Values estimated by a neural network (not first-principles results)

Calculations on the Sr2MgB2S6 (001) surface (C2/m, #12) (from the bulk band edges) with ML-HSE06 yield an ionization energy of 5.7 eV.